| Compound | Symmetry | Case | Theory | Remark | Result |
|---|---|---|---|---|---|
| Yb$_8$ThNbSi$_2$TcMo$_3$ (1 0 0) | No. 107 | - | ML-r2SCAN+rVV10 | - | surface energy σ 1.27 J/m² |
| Al$_3$LuO$_6$ | No. 57 | - | ML-r2SCAN | - | r2SCAN electronic dielectric constant 3.40 |
| K$_2$SeI$_2$Br$_4$ | No. 87 | - | ML-r2SCAN+rVV10 | - | average electron effective mass 0.37 m_0 |
| MoRh$_3$ | No. 59 | - | ML-r2SCAN | - | electrical resistivity at 300 K 26.1 μΩ·cm |
| Cr(FK$_3$)$_4$(OK)Cl$_2$·2H$_2$O | No. 2 | - | ML-r2SCAN+U+rVV10 | - | hole effective mass 41 m_0 |
| cubic Au(110)/rhombohedral BaSnF6(01-12) Schottky contact | - | - | ML-r2SCAN+rVV10 with HSE06 band edges | this method failed a lab check | n-SBH 1.61 eV |
| TaPd/amorphous SiO$_2$ interface | - | - | ML-r2SCAN | a learned potential made the glass; this method failed a lab check | EWF 4.36 eV |
| melt-quenched amorphous Al$_2$O$_3$-MgO-GeO$_2$ (32.5 mol% Al$_2$O$_3$ and 13.2 mol% GeO$_2$, balance MgO) | - | - | an ML model of a learned potential | - | dens. 3.01 g/cc |
| Ba$_3$AlF$_9$ | No. 62 | Se atom occupying a F lattice site (SeF) | ML-HSE06 | further charges may be stable | E(-/0) - E$_{VBM}$ 4.32 eV |
| Cd2GeO4 | Pnma | (100) surface | ML-r2SCAN | - | surface energy σ 0.79 J/m² |
| CYI3 | C2/m | - | ML-DD-r2SCANH | - | predicted electronic band gap 3.09 eV |
| Rb$_2$(NO$_2$)F | No. 61 | - | ML-r2SCAN | - | r2SCAN electronic dielectric constant 2.15 |
| ordered BeAs$_{0.5}$P$_{1.5}$ (0 1 0) | No. 44 | - | an ML model of the study of adsorption in HSE06+D4 (starting from r2SCAN's structures) | - | HSE06-D4 adsorption energy of H$_2$O -1.13 eV |
| BP$_3$Au$_2$Se$_2$S$_4$ | No. 2 | - | ML-r2SCAN+rVV10 | - | average electron effective mass 0.80 m_0 |
| C16H11ClOSe | Cc | - | ML-r2SCAN+rVV10 | - | average electron effective mass 5.6 m_0 |
| K6Si10O23 | Amm2 | (010) surface | ML-r2SCAN+rVV10 | - | IP 4.91 eV |